ML-r²SCAN gives NbAu4Ru (F-43m) a bulk modulus K of 191 GPa.

ML-HSE06 with spin–orbit coupling gives ZnS0.4375Se0.5625/Si0.34375Ge0.65625 on AlAs0.4375P0.5625(001) (remark: this method failed a lab check) a barrier height for holes going from ZnS0.4375Se0.5625 to Si0.34375Ge0.65625 of -1.50 eV.

ML-r²SCAN gives tetragonal BaPd2As2 (001) (No. 139) a workfunction of 1.57 eV.

ML-HSE06 with spin–orbit coupling gives In0.5Ga0.5Sb/AlSb (substrate: InAs(001)) (remark: this method failed a lab check) a barrier height for electrons going from In0.5Ga0.5Sb to AlSb of 0.50 eV.

ML-r²SCAN gives monoclinic C17H14ClN3O4 (No. 15) a static k value of 4.31.

ML-HSEsol predicts that orthorhombic Ca2LaCu2GaO7 (No. 46) has an estimated energy band gap of 2.79 eV.

ML-r²SCAN+U gives hexagonal Mg2P3O8 (No. 186) a conduction-band effective mass of 3.2 m_0.

ML-r²SCANh gives cubic BeCdGe2P4 (No. 198) an estimated energy band gap of 1.73 eV.

ML-r²SCAN gives iron-boron-phosphorus glass (58 at.% Fe, 27 at.% B and 15 at.% P) (remark: a learned potential made the glass; the modulus is about 15% above a fully relaxed glass's) an elastic modulus of 188 GPa.

ML-r²SCAN predicts that amorphous S73Ta27 oxynitride with 32% N (remark: a learned potential made the glass) has a form. energy of -1.78 eV atom⁻¹.

ML-r²SCAN predicts that tetragonal Ge2V (101) (No. 139) has a workfunction of 4.65 eV.

ML-r²SCAN+rVV10 predicts that monoclinic B14H18F4GeS2 (No. 12) has a conduction-band effective mass of 3.3 m_0.

ML-r²SCAN+rVV10 predicts that rhombohedral Fr15Cu2AgBi2As4 (No. 166) has a conduction-band effective mass of 0.222 m_0.

ML-r²SCAN predicts that RhPb2 in contact with SiGe (001) has an areal energy density of the interface of 0.30 J/m^2.

ML-r²SCAN with HSE06 band edges gives Pb_i in orthorhombic Ti6MnPb2O15 (No. 55) (optimal growth conditions for forming the defect) (remark: further charges may be stable) a defect formation energy at mid-gap of 3.07 eV.

ML-r²SCAN gives orthorhombic ordered YSn0.5Si1.5 (No. 69) an estimated energy band gap of 0.00 eV.

ML-r²SCAN with HSE06 band edges predicts that Zn_Cd in tetragonal ordered Mg0.25Cd0.5Zn0.25S (No. 121) (remark: further charges may be stable) has a trap level Et − Ev (+/0) of 0.01 eV.

ML-r²SCAN predicts that rhombohedral Mg2Mn3Ge (No. 166) has a shear modulus G of 56 GPa.

ML-r²SCAN predicts that monoclinic Mg2Mo2PdPtW2O16 (100) (No. 5) has a surface energy σ of 0.62 J/m^2.

ML-r²SCAN gives monoclinic Mg2Tc3B6W3 (No. 11) an estimated energy band gap of 0.00 eV.

an ML model of a dielectric-dependent hybrid with spin–orbit coupling gives Ba0.5Pb0.5SnO3/LaAl0.25Sc0.75O3 (substrate: Sr0.5Pb0.5Zr0.25Ti0.75O3(001)) (remark: this method failed a lab check) a barrier height for electrons going from Ba0.5Pb0.5SnO3 to LaAl0.25Sc0.75O3 of 3.09 eV.

ML-rev-vdW-DF2 gives rhombohedral ordered In1.9375Ga0.0625O3 (No. 146) an estimated energy band gap of 1.09 eV.

ML-PBEsol with spin–orbit coupling predicts that orthorhombic Pd9Cu2In (No. 44) has a ρ(300 K) of 16.5 μΩ-cm.

ML-r²SCAN with HSE06's shift gives arsenic-antimony-selenium glass (18 at.% As, 45 at.% Sb and 37 at.% Se) (remark: a learned potential made the glass; this method failed a lab check) an estimated Eg (Tauc) of 0.66 eV.